Machine-learning estimates, not calculations

compound & method & remark & work of separation [J/m²] \\
\hline
cubic ZnAl2S4(110) with a hexagonal Ti3Se4(10-10) overlayer & ML-estimated r²SCAN+rVV10 & this method failed a lab check: work of separation & 1.13 \\
orthorhombic Rh2S3(100) with an orthorhombic HfGe2(010) overlayer & ML-estimated r²SCAN+rVV10 & this method failed a lab check: work of separation & 2.42 \\
Pm-3m MgAu(111) on I4/mmm NbPd3(001) & ML-estimated r²SCAN+rVV10 & - & 2.92 \\
Cmcm NbB(001) on Cmcm FeAl6(100) & ML-estimated r²SCAN+rVV10 & - & 3.83 \\
I4/mcm Co2B(110) on Fm-3m LiF(100) & ML-estimated r²SCAN+rVV10 & this method failed a lab check: work of separation & 0.61 \\
Ima2 Ba2In2O5(100) on I-4 ZnIn2Te4(100) & ML-estimated r²SCAN+rVV10 & - & 1.32 \\
tetragonal Mo5Si3(110) with a hexagonal Tb(0001) overlayer & ML-estimated r²SCAN+rVV10 & - & 3.68 \\
tetragonal TiAl(110) with a cubic HoMg(110) overlayer & ML-estimated r²SCAN+rVV10 & - & 2.33 \\
orthorhombic ZnO2H2(010) with a trigonal MgCl2(0001) overlayer & ML-estimated r²SCAN+rVV10 & - & 0.22 \\
Pt(111) on WB(110) (α-MoB structure) & ML-estimated r²SCAN+rVV10 & this method has passed no lab check, and failed one on pairs that react & 4.26 \\
Cmcm HfSi2(010) on Fd-3m LaRu2(110) & ML-estimated r²SCAN+rVV10 & - & 4.78 \\
tetragonal CuAu(001) with a tetragonal TaO2(100) overlayer & ML-estimated r²SCAN+rVV10 & - & 1.69 \\
hexagonal V2AlC(0001) with a hexagonal La(0001) overlayer & ML-estimated r²SCAN+rVV10 & - & 3.05 \\
Fm-3m Fe3Al(100) on Pnma GaO2H(100) & ML-estimated r²SCAN+rVV10 & this method failed a lab check: work of separation & 1.26 \\
Fm-3m Ir(111) on Fm-3m LaS(100) & ML-estimated r²SCAN+rVV10 & - & 2.83 \\
orthorhombic Ag2SiO3(001) with an orthorhombic Pd2B(110) overlayer & ML-estimated r²SCAN+rVV10 & this method failed a lab check: work of separation & 2.05 \\
cubic Co2MnSi(111) with a hexagonal CoSn(10-10) overlayer & ML-estimated r²SCAN+rVV10 & - & 3.86 \\
P63mc Ru7B3(10-10) on P63mc CuI(11-20) & ML-estimated r²SCAN+rVV10 & this method failed a lab check: work of separation & 1.59 \\
monoclinic V2O5(001) with a cubic Rh(111) overlayer & ML-estimated r²SCAN+rVV10 & this method failed a lab check: work of separation & 1.06 \\
hexagonal SrPd5(10-10) with a cubic CoGa(110) overlayer & ML-estimated r²SCAN+rVV10 & - & 3.3 \\
cubic TmIn3(100) with a cubic NbN(100) overlayer & ML-estimated r²SCAN+rVV10 & - & 2.22 \\
rhombohedral RbDyS2(10-14) with a cubic Nb(111) overlayer & ML-estimated r²SCAN+rVV10 & this method failed a lab check: work of separation & 1.76 \\
P63/mmc Tm(10-10) on Cmcm ZrSi2(021) & ML-estimated r²SCAN+rVV10 & - & 3.29 \\
cubic NdPdBi(110) with a cubic ZnSe(110) overlayer & ML-estimated r²SCAN+rVV10 & - & 0.88 \\
cubic VTc(100) with a cubic Ni3Ge(110) overlayer & ML-estimated r²SCAN+rVV10 & - & 5.31 \\
Li(110) on Mo-ended SrMoO3(001) (cubic perovskite structure) & ML-estimated r²SCAN+rVV10 & this method has passed no lab check, and failed one on pairs that react & 1.7 \\
Li(110) on ScPO4(100) (zircon structure) & ML-estimated r²SCAN+rVV10 & this method failed a lab check: a work of adhesion's change between two substrates & 1.09 \\
rhombohedral Ca2Pt3O8(0001) with a hexagonal CuS(0001) overlayer & ML-estimated r²SCAN+rVV10 & this method failed a lab check: work of separation & 1.2 \\
trigonal Sb2Te(0001) with a tetragonal Hf5Te4(110) overlayer & ML-estimated r²SCAN+rVV10 & - & 0.58 \\
rhombohedral ZnTiO3(0001) with a hexagonal ZrNi3(0001) overlayer & ML-estimated r²SCAN+rVV10 & this method failed a lab check: work of separation & 2.71 \\
Pm-3n W(110) on Cmcm InI(010) & ML-estimated r²SCAN+rVV10 & this method failed a lab check: work of separation & 1.95 \\
monoclinic CuAl(10-1) with a cubic Rh2P(111) overlayer & ML-estimated r²SCAN+rVV10 & - & 3.14 \\